melt-quenched amorphous GePTe (atomic ratio Ge:P:Te = 36:31:33) / ML-r2SCAN+rVV10 (remark: a learned potential made the glass) / density (d) 4.78 g cm⁻³
MgLu2HfSe6 (C2/m) / ML-r²SCAN / incompressibility 41.5 GPa
Rb3Li3LaPu3Se2S9 (P-1) / ML-r2SCAN+rVV10 / hole effective mass mh* 3.3 m_e
In0.5625Ga0.4375As/AlP0.8125Sb0.1875 heterojunction, pseudomorphic on In0.3125Ga0.6875As(001) / ML-HSE06 + spin-orbit coupling (remark: this method failed a lab check) / conduction band offset of the second layer with respect to the first layer 0.28 eV
Ca in Mo at 600 K / ML-r²SCAN / ΔG_seg (bulk → GB) -1.48 eV
ML SnO on an Au(111) electrode / ML-r2SCAN+rVV10 with HSE06 band edges (remark: this method failed a lab check) / Schottky barrier height for electrons 1.49 eV
Sc7SbSe5 (R3c), Se–Sc antisite pair, charge: 0 / ML-r2SCAN+rVV10 / formation energy of a close antisite pair 4.66 eV
melt-quenched amorphous GeTeSe (atomic ratio Ge:Te:Se = 4:49:47) / ML-r2SCAN+rVV10 (remark: a learned potential made the glass) / ΔE_form 0.07 eV atom⁻¹
AgNbO3/KTaO3 heterojunction, pseudomorphic on PrScO3(001) / an ML model of a dielectric-dependent hybrid + spin-orbit coupling (remark: this method failed a lab check) / valence band offset of the first layer with respect to the second layer 0.79 eV
amorphous Ti64Se29La7 oxide / ML-HSE (remark: a learned potential made the glass) / estimated bandgap with tail states 3.87 eV
amorphous La53Al39Si8 oxide / ML-r²SCAN (remark: a learned potential made the glass) / energy of formation per atom -3.42 eV atom⁻¹
KTa0.5Nb0.5O3/PbSnO3 on Ba0.5Pb0.5TiO3(001) / an ML model of a dielectric-dependent hybrid + spin-orbit coupling (remark: this method failed a lab check) / valence band offset of the first layer with respect to the second layer -0.53 eV
CuAuBe2 (Fm-3m) / ML-HSE / estimated VBM–CBM gap 0.00 eV
Ti2GaO (P63/mmc) / ML-r²SCAN / average linear thermal expansion coefficient at room temperature 9.8 ppm/K
Hf2Ga on InAlP2(110) / ML-r²SCAN / energy per unit interface area 0.01 J m-2
SrHgTe2 (P-3m1) / ML-r²SCAN / r2SCAN electronic dielectric constant 7.45
La4Y2Fe3As12 (P2/m) / ML-r2SCAN+rVV10 / ωp 2.84 eV
Sc2ZrGeN (Cmcm) / ML-GGA-PBEsol / resistivity ρ at 300 K 39.2 μΩ-cm
La6MgSiGeS14 (Cm), Ge vacancy (V(Ge)) / ML-HSE (remark: further charges may be stable) / (0/-) CTL above the VBM 1.81 eV
Ca3Sc/HfO2 / ML-r²SCAN (remark: a learned potential made the glass; this method failed a lab check) / Φm,eff 3.24 eV
Cu(111) coating on Zr-terminated orthorhombic perovskite-structured SrZrO3(010) / ML-r2SCAN+rVV10 with HSE06 band edges / Schottky barrier height for electrons 2.06 eV
YZr4Se8 (R-3m) / ML-r²SCAN / formation energy from the elements -1.69 eV atom⁻¹
Mg5Pd6As (Cmmm), (001) surface plane / ML-r²SCAN / surface energy 1.15 J m-2
LiUN2 (I41/amd) / ML-r²SCAN (remark: without LO-TO splitting) / highest-frequency Γ mode without LO–TO splitting 521 cm⁻¹
Ba2CoSbO6 (C2/m), O vacancy hopping, ion charge: -2, path: the easiest / ML-r2SCAN+U on a learned potential's paths / migration barrier Em 0.84 eV
LaAl0.25Y0.75O3/Ba0.5Sr0.5Zr0.75Sn0.25O3 heterojunction, pseudomorphic on SrTiO3(001) / an ML model of a dielectric-dependent hybrid + spin-orbit coupling (remark: this method failed a lab check) / valence band offset of the first layer with respect to the second layer 0.60 eV
CuCdO2 (Cmme) / ML-GW (G₀W₀@r2SCAN) / estimated VBM–CBM gap 1.18 eV
amorphous Mn49P24Sc16Co11 / ML-r²SCAN (remark: a learned potential made the glass) / ΔE_form -0.41 eV atom⁻¹
K2ScTl2H3F10 (P-1) / ML-r²SCAN / modulus of elasticity in shear 8.7 GPa
In4CuAg3Se6S2 (P1), temperature: 300 / ML-r2SCAN+rVV10 / isotopically pure average lattice thermal conductivity at room temperature (r2SCAN, BTE) 0.68 W/m-K
a-FeYCoSi (atomic ratio Fe:Y:Co:Si = 57:22:10:11) / ML-r²SCAN (remark: a learned potential made the glass) / ΔE_form -0.04 eV atom⁻¹
As2Te3 (R3c) / ML-HSEsol / ε(0) 64.0